# Machine-learning estimates (not calculations)

Q: What does ML-HSE06 on a learned potential's paths give for fluorine hopping between interstitial positions in SrNiF4 in Cmc21 (ion charge: -1, path: the easiest)?
A: The diffusion barrier is 0.11 eV.

Q: What does ML-r2SCAN+rVV10 on a learned potential's paths give for silver hopping between interstitial positions in AgMg2AlTe4 in I-42m (ion charge: 1, path: the easiest)?
A: The diffusion barrier is 0.21 eV.